1. Ba12Te7MoO28(1 1 1) slab (space group Fddd): ML-r2SCAN+U direction-averaged surface stress (tensile positive) 0.28 N/m